Estimates from a network trained on simulations.

Crystal; Space group; Theory; Isotope-pure κph at T = 300 K, averaged over directions (BTE, r2SCAN) [W/mK]
RbKAuBi; Pbcm; ML-r²SCAN+rVV10; 0.53